Estimates, from a fitted model

ML-estimated thermal conductivity κ [W/m·K]
Ag5As3La 4.16
FeMgP 6.6
Ge2O7Sc2 7.2
Bi2Cr4O11Si 1.86
As2K2Li 1.20
Li3TaSe4 (I-43m) 1.39
Rb3Cu20S10.4Se2.6 0.51
As3GeLi4Rb 2.00
Bi6Cu3IO10 0.91
As2Ba2Sn 0.92
Cs0.4Na0.6F 1.48
AgMo2NdO8 1.53
RbZnHO2 2.50
Sr2.1Eu0.9Bi2 1.62
BaBiFPbS3 0.71
CsCu3Cl4 0.369
Mn2O22STe4Y6 1.65
ZnY0.2Ga1.8Te4 2.05
Sr2CaCdTe4 0.99
Hf3Pd3Sb4 2.33
Ir4Si4Sr3 4.75
Ni2O 23.9
S3Sn 2.78
O4SbSc 28.2
Ca0.16Sr0.84F2 3.62
SbTe3Tl3 0.343
AsHfO 4.69
Si6Sb8Os3Ru 5.2
MnP2Sn 9.5
DySbBr8 0.62
SrCdSnSe4 0.72
Zn0.9Be0.1Te 5.3